Estimated by a model fitted to DFT

With surrogate r2SCAN+rVV10, we obtain for Sr₂NBr(0001) [R3̄m] with a KAuO₂(011) [Pmmm] overlayer an ideal work of separation of 0.48 J m⁻². Calculations on SrWO₄(112) [I4₁/a] with a V₆Si₅(010) [Ibam] overlayer with surrogate r2SCAN+rVV10 (remark: this method failed a lab check: work of separation) yield an ideal work of separation of 1.34 J m⁻². Calculations on LaCuO₂(011̄2) [R3̄m] with a ZnSe₂(100) [Pa3̄] overlayer with surrogate r2SCAN+rVV10 yield an ideal work of separation of 0.49 J m⁻². Calculations on 6H SiC(0001)A with a Ti₂C(111) [Fd3̄m] overlayer with surrogate r2SCAN+rVV10 (remark: this method failed a lab check: work of separation) yield an ideal work of separation of 5.58 J m⁻². Calculations on YIr₂(111) [Fd3̄m] with a NbTe₄(111) [P4/mcc] overlayer with surrogate r2SCAN+rVV10 yield an ideal work of separation of 2.49 J m⁻². With surrogate r2SCAN+rVV10, we obtain for Co₂MnAl(100) [Fm3̄m] with a HfTe₃(001) [P2₁/m] overlayer an ideal work of separation of 1.81 J m⁻². Calculations on Os(101̄0) [P6₃/mmc] with a PtSe₂(0001) [P3̄m1] overlayer with surrogate r2SCAN+rVV10 yield an ideal work of separation of 1.72 J m⁻². With surrogate r2SCAN+rVV10, we obtain for Fm-3m ScSe(100) on R-3m As(0001) an ideal work of separation of 0.59 J m⁻². Calculations on RbI(100) [Fm3̄m] with a LaPd₃(100) [Pm3̄m] overlayer with surrogate r2SCAN+rVV10 (remark: this method failed a lab check: work of separation) yield an ideal work of separation of 0.63 J m⁻². Calculations on Hf₅Te₄(110) [I4/m] with a ScRh₃(100) [Pm3̄m] overlayer with surrogate r2SCAN+rVV10 yield an ideal work of separation of 2.83 J m⁻². With surrogate r2SCAN+rVV10, we obtain for MgBr₂(0001) [P3̄m1] with a MoS₂(0001) [P6₃/mmc] overlayer an ideal work of separation of 0.21 J m⁻². Calculations on Nb₃Si(110) [P4₂/n] with an YNi₂(110) [Fd3̄m] overlayer with surrogate r2SCAN+rVV10 yield an ideal work of separation of 4.28 J m⁻². With surrogate r2SCAN+rVV10, we obtain for ThSe₂(100) [Pnma] with a PdHg(111) [P4/mmm] overlayer (remark: this method failed a lab check: work of separation) an ideal work of separation of 1.24 J m⁻². With surrogate r2SCAN+rVV10, we obtain for Pm-3m TiTc(100) on Pn-3m SiC2N4(100) (remark: this method failed a lab check: work of separation) an ideal work of separation of 2.14 J m⁻². With surrogate r2SCAN+rVV10, we obtain for P4/mmm BaNb7O9(001) on Im-3m Fe(111) an ideal work of separation of 1.88 J m⁻². With surrogate r2SCAN+rVV10, we obtain for ZnWO₄(110) [P2/c] with a GeS(100) [Pnma] overlayer an ideal work of separation of 0.47 J m⁻². With surrogate r2SCAN+rVV10, we obtain for V₃Sn(100) [Pm3̄n] with an Al(100) [Fm3̄m] overlayer an ideal work of separation of 3.02 J m⁻². Calculations on Co₂B(110) [I4/mcm] with an Ag(110) [Fm3̄m] overlayer with surrogate r2SCAN+rVV10 yield an ideal work of separation of 2.78 J m⁻². Calculations on Nd₂O₂Se(011̄1) [P3̄m1] with a Ti₆Ge₅(010) [Ibam] overlayer with surrogate r2SCAN+rVV10 (remark: this method failed a lab check: work of separation) yield an ideal work of separation of 1.04 J m⁻². With surrogate r2SCAN+rVV10, we obtain for the LaScO₃(100)/CoAl(110) interface (remark: this method failed a lab check: a work of adhesion's change between two substrates) an ideal work of separation of 1.45 J m⁻². Calculations on YPt₃(111) [Pm3̄m] with a Ba₂Nb₅O₉(001) [P4/mmm] overlayer with surrogate r2SCAN+rVV10 yield an ideal work of separation of 1.82 J m⁻². With surrogate r2SCAN+rVV10, we obtain for P213 PtAl(110) on R-3m CuInO2(11-20) (remark: this method failed a lab check: work of separation) an ideal work of separation of 2.43 J m⁻². With surrogate r2SCAN+rVV10, we obtain for P63/mmc Ti2InN(0001) on Cmc21 WP2(021) an ideal work of separation of 3.94 J m⁻². Calculations on Li₂PdO₂(011) [Immm] with a TaN(112̄0) [P6̄m2] overlayer with surrogate r2SCAN+rVV10 (remark: this method failed a lab check: work of separation) yield an ideal work of separation of 3.41 J m⁻².